Surrogate-model predictions

- monoclinic As<sub>2</sub>Se<sub>3</sub>(010) with a hexagonal TaB<sub>2</sub>(10-11) overlayer: ML-r2SCAN+rVV10 (remark: this method failed a lab check: work of separation) work of separation (WoS) 0.5 J/m²
- β-Mo<sub>2</sub>N(001) with a trigonal Ni<sub>2</sub>In<sub>3</sub>(10-10) overlayer: ML-r2SCAN+rVV10 work of separation (WoS) 2.55 J/m²